# Output of a DFT surrogate for materials that may not exist (not simulated directly)

| crystal | space group | functional | static ε$_{r}$ |
|---|---|---|---|
| Li2MgNb4O12 | P1 | ML-r²SCAN | 36.0 |
| cubic Cu1 K7 Si8 | Pa-3 | ML-r²SCAN | 10.0 |
| monoclinic Hf6 Nb3 O20 Sn1 | Pc | ML-HSE | 31.6 |
| CaMg4ZnTe6 | Pnnn | ML-r2SCAN and r2SCAN+rVV10 | 11.1 |
| tetragonal Al2 Mg3 O27 Sb12 | P4/nbm | ML-PBEsol+U | 15.8 |
| triclinic NiV$_{2}$O$_{6}$ | - | ML-PBEsol+U | 16.8 |
| cubic B6 O12 Se1 Zn4 | I-43m | ML-r²SCAN | 7.8 |
| ZnSeTe | Pmn21 | ML-r²SCAN | 14.6 |
| monoclinic C1 Co1 F1 O3 | P2/c | ML-r2SCAN+U and HSE06 | 7.7 |
| BaC2S2O6F6 | C2/c | ML-r2SCAN and r2SCAN+rVV10 | 4.21 |
| monoclinic Br1 Co2 H3 O3 | C2/m | ML-r2SCAN+U and HSE06 | 6.42 |
| GaAlS3 | Cc | ML-r²SCAN | 8.2 |